crystal, symmetry, theory, result
RhZn5 intermetallic, Immm, ML-r²SCAN, mean linear thermal expansion at 300 K 17.0 ppm/K
Ba2RhSn, R3m, "ML-r²SCAN+rVV10, quasi-harmonic to first order", mean linear thermal expansion at 300 K by r2SCAN 15.8 10⁻⁶/K
bismuth hafnium oxide Bi12HfO20, I23, "ML-r²SCAN, quasi-harmonic to first order", mean linear thermal expansion at 300 K by r2SCAN 16.4 10⁻⁶/K
indium lanthanum oxide InLaO3, P-3, ML-r²SCAN, mean linear thermal expansion at 300 K 7.8 ppm/K
Ge2Si3Se5, C2, "ML-r²SCAN, quasi-harmonic to first order", mean linear thermal expansion at 300 K by r2SCAN 10.1 10⁻⁶/K
magnesium platinum fluoride Mg4PtF12, P21212, "ML-r²SCAN, quasi-harmonic to first order", mean linear thermal expansion at 300 K by r2SCAN 15.1 10⁻⁶/K
GeC (germanium carbide), F-43m, ML-r²SCAN, mean linear thermal expansion at 300 K 3.2 ppm/K
scandium vanadium tin germanide Sc2V2Sn3Ge3, I4mm, ML-r²SCAN, mean linear thermal expansion at 300 K 13.9 ppm/K